Estimates, from a fitted model

For each compound: ML-estimated isotropic shear modulus [gigapascals]; ML-estimated bulk modulus B [GPa]
Er3GaPPt5, 60 160
MoO6Sc2, 69 170
MnZnAu, 36 90
Mg0.08Al1.98Mn0.02Ni0.74Fe0.18O4, 100 210
RbCuF3, 27 49
KSmGdF7, 32 66
Al2(FeGe)3, 77 130
FeCu2Bi, 30 90
Hf2GeC0.35N0.65 [P63/mmc, No. 194], 100 190
Mg2K3F7, 33 58
Ir0.8Mn2.2Ge, 68 140
Nb2P0.89As0.11C, 140 230
Rb3Cd2I7, 6.0 12
Li2B6Pd14Pt3, 52 180
La0.03Pr0.97B5.87 [Pm-3m, No. 221], 110 170
Zr2CoC, 75 160
Sr2CoGe6Pt2, 40 100
Ba0.0096Ca0.1104Mn2.43Al1.98Fe0.47Si3O12, 100 180
NiBMo, 150 290
MgZrN2Sb2, 43 75
BaFe1.6Co0.4As2, 42 69
Fe2Sn7S2O7, 25 43
GaAgSn3Se8, 16 33
BaCdH4Se4, 9 19